Estimated by a model fitted to DFT

Within surrogate HSE06, the Ca-Zr pair (CaZr–ZrSi) in zirconium silicate (I41/amd, No. 141) is found to have a pairing energy for Ca(Zr)′′ + Zr(Si)^× → (Ca(Zr)–Zr(Si))′′ (positive means attraction) of 0.11 eV.

The Se-vacancy pair (SeAs–VAs) in gallium arsenide was studied in estimated HSE06, where its pairing energy for Fermi level at the conduction band minimum (positive means attraction) equals 0.55 eV.

Within ML-predicted HSE06, the Zn-Zn pair (ZnTi–ZnTi) in rutile titanium dioxide is found to have a pairing energy for neutral pair from neutral constituents (positive means attraction) of 0.68 eV.

The Ag-In pair (AgAl–InAl) in α-alumina (R-3c, No. 167) was studied in estimated HSE06, where its pairing energy for neutral pair from neutral constituents (positive means attraction) equals 0.25 eV.

The F-I pair (FO–IO) in monoclinic hafnium oxide was studied in ML-estimated HSE06 (remark: shallow levels aren't counted), where its (+2/0) charge transition level above the VBM equals 4.73 eV.

Interstitial C next to interstitial vanadium (V, which isn't a vacancy) in diamond cubic Si (Fd-3m) was studied in ML-estimated HSE06, where its pairing energy for neutral pair from neutral constituents (positive means attraction) equals 2.29 eV.

Within surrogate r2SCAN, Al migration by the interstitial mechanism in SrTiO3 (I4/mcm) (tetragonal, charge +3) is found to have a migration barrier of 0.84 eV.

The Ba-Si pair (BaAl–SiN) in aluminum nitride was studied in ML-HSE06, where its pairing energy for Ba(Al)′ + Si(N)^× → (Ba(Al)–Si(N))′ (positive means attraction) equals 0.71 eV.

The Cu-Sc pair (CuHf–ScZr) in ordered Hf0.5Zr0.5O2 (Pc, No. 7) (ordered arrangement of the alloy atoms) was studied in estimated HSE06, where its pairing energy for neutral pair from neutral constituents (positive means attraction) equals 0.93 eV.

Within ML-HSE06, the N-Sb pair (NS–SbMo) in 2H-molybdenum disulfide (P63/mmc, No. 194) (remark: shallow levels aren't counted) is found to have a (-1/-2) charge transition level above the VBM of 0.8 eV.

Diffusion of C-site Cu via C vacancies in diamond-cubic carbon (Fd-3m, No. 227) (singly positive) was studied in surrogate r2SCAN, where its migration barrier equals 6.78 eV.

The Sb-Ti pair (SbSi–TiSi) in 4H-silicon carbide was studied in ML-predicted HSE06, where its pairing energy for Sb(Si)^• + Ti(Si)^× → (Sb(Si)–Ti(Si))^• (positive means attraction) equals 0 eV.

The Sn-Fe pair (Sn(Zn)–Fe(i)) in zinc telluride was studied in surrogate HSE06 (remark: shallow levels aren't counted), where its (+1/0) charge transition level above the VBM equals 0.93 eV.

The Sc-Zr pair (ScCu–ZrCu) in cuprite (cuprous oxide) was studied in surrogate HSE06, where its pairing energy for neutral pair from neutral constituents (positive means attraction) equals 0.16 eV.

The La-Nb pair (LaHf–NbHf) in hafnium silicate (I41/amd, No. 141) was studied in surrogate HSE06 (remark: shallow levels aren't counted), where its (-2/-3) charge transition level below the CBM equals 0.06 eV.

Sb hopping between interstitial positions in rutile tin dioxide (P42/mnm, No. 136) (singly negative) was studied in estimated HSE06, where its migration barrier equals 0.77 eV.

Within ML-predicted HSE06, interstitial Cu next to interstitial Cu in zinc-blende ZnS (F-43m) (remark: shallow levels aren't counted) is found to have a (+2/0) charge transition level above the VBM of 2.25 eV.

Within estimated HSE06, the C-S pair (CIn–SP) in indium phosphide (remark: shallow levels aren't counted) is found to have a (+2/0) charge transition level above the VBM of 0.68 eV.

Within ML-estimated HSE06, the Cl-vacancy pair (ClO–VO) in rutile germanium dioxide is found to have a pairing energy for Cl(O)^• + V(O)^•• → (Cl(O)–V(O))^••• (positive means attraction) of -0.3 eV.

Na on Si's site next to P on Si's site in α-quartz SiO2 (P3221) was studied in ML-predicted HSE06, where its pairing energy for neutral pair from neutral constituents (positive means attraction) equals 6.48 eV.

The Ga-Nb pair (GaN–NbGa) in gallium nitride was studied in surrogate HSE06, where its pairing energy for Fermi level in the middle of the gap (positive means attraction) equals 1.12 eV.

Within ML-estimated HSE06, the Ca-Mn pair (Ca(Zr)–Mn(i)) in baddeleyite (zirconia) (remark: shallow levels aren't counted) is found to have a (+3/+2) charge transition level above the VBM of 0.2 eV.

Within estimated HSE06, the F-Y pair (FO–YIn) in c-indium oxide is found to have a pairing energy for Fermi level at the host's own trapped hole's level (positive means attraction) of 0.1 eV.

Within estimated HSE06, the Na-Te pair (NaZn–TeO) in zinc oxide is found to have a pairing energy for Na(Zn)′ + Te(O)^•• + 2 h⁺ → (Na(Zn)–Te(O))^••• (positive means attraction) of 2.95 eV.

Within surrogate HSE06, the Se-Ti pair (SeN–TiB) in hexagonal boron nitride (remark: shallow levels aren't counted) is found to have a (0/-1) charge transition level above the VBM of 5.44 eV.

A Te-vacancy complex (TeGe–VGe) in germanium was studied in estimated HSE06 (remark: shallow levels aren't counted), where its (0/-1) charge transition level above the VBM equals 0.23 eV.

The Si-Y pair (SiIn–YIn) in IGZO (P2/m, No. 10) (ordered arrangement of the alloy atoms) was studied in ML-predicted HSE06, where its pairing energy for Si(In)^• + Y(In)^× → (Si(In)–Y(In))^• (positive means attraction) equals 0.2 eV.

Mg on Sn's site next to interstitial Co in α-SnO (P4/nmm) was studied in ML-HSE06, where its pairing energy for Fermi level in the middle of the gap (positive means attraction) equals 1.28 eV.

Within estimated HSE06, the P-Y pair (PY–YO) in bixbyite yttrium oxide is found to have a pairing energy for neutral pair from neutral constituents (positive means attraction) of 3.47 eV.

Within ML-HSE06, La on Sc's site next to Li on Sc's site in cubic Sc2O3 (Ia-3) is found to have a pairing energy for Fermi level at the conduction band minimum (positive means attraction) of 0.34 eV.

Within ML-estimated HSE06, Ga on Mg's site next to Sb on Mg's site in MgO (Fm-3m) (remark: shallow levels aren't counted) is found to have a (0/-2) charge transition level above the VBM of 5.9 eV.

The B-F pair (BW–FSe) in 2H-tungsten diselenide (P63/mmc, No. 194) was studied in ML-HSE06, where its pairing energy for neutral pair from neutral constituents (positive means attraction) equals 1.68 eV.